Rough figures, taken from calculations and perturbed at random

{"compound": "4H-silicon carbide", "system": "pair made of oxygen in an interstitial position and oxygen in an interstitial position (O_i–O_i)", "method": "approximate HSE06", "(2-/0) defect level above the top of the valence band [eV]": 2.12}
{"compound": "HfSiO4", "space_group": "I41/amd", "system": "P on Si's site next to Si on Hf's site", "method": "approximate HSE06", "remark": "P_Si–Si_Hf(-4) may not be converged; the host may rearrange around P_Si–Si_Hf(-4)", "(4-/-) defect level above the top of the valence band [eV]": 5.71}
{"compound": "C-type scandium oxide", "system": "pair made of a fluorine substitutional on oxygen and hydrogen in an interstitial position (F_O–H_i)", "method": "approximate HSE06", "(-/0) defect level above the top of the valence band [eV]": 5.96}
{"compound": "wurtzite gallium nitride", "system": "pair made of an aluminum substitutional on gallium and a manganese substitutional on gallium (Al_Ga–Mn_Ga)", "method": "approximate HSE06", "(+/2+) defect level above the top of the valence band [eV]": 0.01}
{"compound": "2H-tungsten diselenide", "system": "pair made of a tungsten vacancy and a tungsten vacancy (V_W–V_W)", "method": "approximate HSE06", "remark": "v_W–v_W(-3) may not be converged", "(3-/2-) defect level above the top of the valence band [eV]": 1.37}
{"compound": "monoclinic hafnium oxide", "system": "pair made of a tungsten substitutional on hafnium and an oxygen vacancy (W_Hf–V_O)", "method": "approximate HSE06", "(+/2+) defect level above the top of the valence band [eV]": 3.26}
{"compound": "bixbyite yttrium oxide", "system": "pair made of a fluorine substitutional on oxygen and a silicon substitutional on yttrium (F_O–Si_Y)", "method": "approximate HSE06", "(2+/3+) defect level above the top of the valence band [eV]": 0.31}
{"compound": "diamond cubic silicon", "space_group": "Fd-3m", "system": "pair made of a substitutional germanium dopant and nitrogen in an interstitial position (Ge_Si–N_i)", "method": "approximate HSE06", "(0/+) defect level above the top of the valence band [eV]": 0.32}